Q: What does ML-DFT-r2SCAN give for a-SiO2/(Y,Ra)Ox/a-HfO2 (Y:Ra = 75:25 in the interlayer) (remark: a learned potential made the glass; this method failed a lab check; the HfO2 is largely crystalline)?
A: The shift in threshold voltage is -0.636 V.

Task: estimate the ML-DFT-r2SCAN result for AlSi3Zr2 (space group Amm2, no. 38).
Answer: plasma energy ħω_p (r2SCAN) 3.57 eV

Task: estimate the ML-r²SCAN+rVV10 result for K(110) on Ti-ended Ti2AlC(0001) (211 MAX structure) (remark: this method failed a lab check).
Answer: W_sep 1.11 J m⁻²

Task: estimate the ML-DFT-r2SCAN result for FrY(CO3)2 (space group C2/c).
Answer: hole effective mass mh* 4.0 m_e

Task: estimate the ML-DFT-r2SCAN result for Ra6Pb10Zr5O16Se4S6 (space group I4/mmm).
Answer: bulk modulus K 72 GPa

Task: estimate the ML-DFT-r2SCAN result for YCu3O3 (space group P1).
Answer: predicted band gap 0.31 eV

Q: What does ML-r²SCAN+rVV10 give for Pnma PtSi(100) on P21/c Ag2SiS3(001) (remark: this method failed a lab check)?
A: The W_sep is 1.14 J m⁻².

Task: estimate the ML-r²SCAN+rVV10 result for Se-Sb-Ge glass (21 at.% Sb and 11 at.% Ge, balance Se) (remark: a learned potential made the glass).
Answer: E_form -0.15 eV/atom

Task: estimate the ML-DFT-r2SCAN result for AlCLaO (space group P63mc, no. 186).
Answer: εs 25.1

Task: estimate the ML-r²SCAN and r²SCAN+rVV10 result for Cs6SeS2 (space group Pnma).
Answer: εs 8.9

Q: What does ML-r²SCAN+rVV10 give for amorphous As8Ga4Se88 (remark: a learned potential made the glass)?
A: The E_form is 0.01 eV/atom.

Task: estimate the ML-DFT-r2SCAN result for Zn2YPN4 (space group P21/m).
Answer: average electron effective mass 0.46 m_e

Task: estimate the ML-r²SCAN on a learned potential's paths result for Mg migration by the vacancy mechanism in MgTa2O6 (space group Pnma) (charge: 2, path: the easiest).
Answer: migration barrier Em 2.56 eV

Q: What does ML-r²SCAN+rVV10 with HSE06 band edges give for hexagonal Na3P (0001)/hexagonal MoSe2 (0001), coincidence cell 2?
A: The valence band offset of Na3P with respect to MoSe2 is 0.80 eV.

Q: What does ML-r²SCAN+rVV10 give for the (111) surface of CaSeF (space group C2/m)?
A: The ionisation energy is 4.84 eV.

Q: What does ML-HSE06 with spin–orbit coupling give for Ge0.90625Si0.09375/Zn0.4375Cd0.1875Mg0.375S, strained to GaAs (110) (remark: this method failed a lab check)?
A: The conduction band offset of Zn0.4375Cd0.1875Mg0.375S with respect to Si0.09375Ge0.90625 is 0.03 eV.

Q: What does ML-DFT-r2SCAN give for lanthanum titanium yttrium oxide glass (La0.38Ti0.36Y0.26O1.68) (remark: a learned potential made the glass)?
A: The εs is 22.7.

Task: estimate the ML-HSE06 with spin–orbit coupling result for CdSe0.375S0.625/In0.6875Ga0.3125As0.1875Sb0.8125, strained to InP (001) (remark: this method failed a lab check).
Answer: conduction band offset of In0.6875Ga0.3125As0.1875Sb0.8125 with respect to CdS0.625Se0.375 0.34 eV

Task: estimate the ML model of a dielectric-dependent hybrid with spin–orbit coupling result for CaSnO3/K0.5Ag0.5Nb0.5Sb0.5O3 on SrTiO3(001) (remark: this method failed a lab check).
Answer: valence band offset of CaSnO3 with respect to K0.5Ag0.5Nb0.5Sb0.5O3 -0.83 eV

Q: What does ML-DFT-r2SCAN give for the interface between CoSn2 and BeTe (001)?
A: The energy per unit interface area is 0.57 J m⁻².

Task: estimate the ML-DFT-r2SCAN result for Ca2Mg5CuSn3Pd6 (space group P-4m2).
Answer: unscreened plasma frequency 5.03 eV

Q: What does ML-DFT-r2SCAN give for K6Si2Ge4O15 (space group P1) (temperature: 300)?
A: The direction-averaged phonon thermal conductivity of the isotopically pure crystal at 300 K from the Boltzmann transport equation with r2SCAN is 0.84 W/m·K.

Task: estimate the ML-r²SCAN with HSE06's shift result for Se-Te-Ge glass (18 at.% Te and 16 at.% Ge, balance Se) (remark: a learned potential made the glass; this method failed a lab check).
Answer: predicted Eg (Tauc) 1.28 eV

Task: estimate the ML-DFT-PBEsol result for the (010) surface of GdCe2Bi (space group Cmcm).
Answer: work function φ 3.07 eV

Q: What does ML-HSE06 with spin–orbit coupling give for Ga0.75In0.25As/Zn0.8125Mg0.1875S0.25Se0.75, strained to GaAs0.375P0.625 (001) (remark: this method failed a lab check)?
A: The valence band offset of In0.25Ga0.75As with respect to Zn0.8125Mg0.1875S0.25Se0.75 is 1.34 eV.

Task: estimate the ML-DFT-r2SCAN result for C3Mo2W (space group R32, no. 155).
Answer: predicted band gap 0.00 eV

Q: What does ML-DFT-r2SCAN give for the a-Al2O3/Pt3Bi interface (remark: a learned potential made the glass)?
A: The W_sep (unrelaxed) is 0.40 J m⁻².

Task: estimate the ML-DFT-r2SCAN result for a dilute Mo solute in Mn (space group I-43m, no. 217).
Answer: enthalpy of solution from the pure element -0.02 eV

Q: What does an ML model of a dielectric-dependent hybrid with spin–orbit coupling give for NaSb0.25Nb0.75O3/Pb0.5Sr0.5TiO3, strained to SrTiO3 (001) (remark: this method failed a lab check)?
A: The valence band offset of NaNb0.75Sb0.25O3 with respect to Sr0.5Pb0.5TiO3 is -1.45 eV.

Task: estimate the ML-r²SCAN+rVV10 result for La8ZnSi16Os7 (space group P-6m2).
Answer: formation energy -0.65 eV/atom

Task: estimate the ML-r²SCAN+U result for CaO3Zn2 (space group P1, no. 1).
Answer: average linear thermal expansion coefficient at 300 K 4.6 ppm/K

Q: What does ML-HSE06 with spin–orbit coupling give for In0.1875Al0.5Ga0.3125N/Ga0.5Al0.5N, strained to Al0.8125Ga0.1875N (0001) (remark: this method failed a lab check)?
A: The valence band offset of In0.1875Al0.5Ga0.3125N with respect to Al0.5Ga0.5N is 0.33 eV.